ML-r2SCAN gives an amorphous SiO₂/HfO₂ gate stack with 75% Pa–25% V oxide dipole layer (remark: a learned potential made the glass; this method failed a lab check; the HfO2 is largely crystalline) a threshold shift of -0.258 V.
ML-HSE06 gives amorphous Ge89Ti7Ta4 oxynitride with 29% N (remark: a learned potential made the glass) an estimated gap with tail states of 3.31 eV.
ML-r2SCAN with HSE06 band edges predicts that a C dopant on a S site (C_S) in Mo₂RuS₄ (P-1) (Δμ at the growth limit of lowest defect ΔHf) (remark: further charges may be stable) has a formation energy with Fermi level in mid gap of 2.89 eV.
ML-r2SCAN predicts that Nb₂CdBa₃O₉ (P-3m1) has a bulk modulus of 139 GPa.
ML-r2SCAN+rVV10 gives cubic TiNiSn (110) with a half-Heusler LiAlSi (110) overlayer, fit 2 (remark: this method failed a lab check) a work of separation of 2.90 J/m².
ML-r2SCAN gives EuKGeO₄ (Pnma) (300 K) an isotopically pure lattice thermal conductivity of 2.41 W/(m K).
ML-r2SCAN gives the AlLi₃(0001) surface (P6₃/mmc) a work function of 3.13 eV.
ML-r2SCAN+rVV10 with HSE06 band edges gives the cubic ZnS (110)/orthorhombic LaYO₃ (100) heterointerface a valence offset (film less substrate) of 1.26 eV.
ML-HSE06 predicts that MgCuSiO₄ (P2₁) has an estimated band gap of 3.83 eV.
an ML model of a dielectric-dependent hybrid + spin-orbit coupling predicts that the junction between KTaO₃ and KSbO₃ grown on Ba₀.₅Sr₀.₅ZrO₃(001) (remark: this method failed a lab check) has a hole barrier from the first layer into the second of 0.10 eV.
ML-r2SCAN predicts that the InCuSiS₄(001) surface (Cmcm) has a surface energy of 0.34 J/m2.
ML-HSE06 gives PuCuCsO₃ (Cmcm) an estimated band gap of 2.23 eV.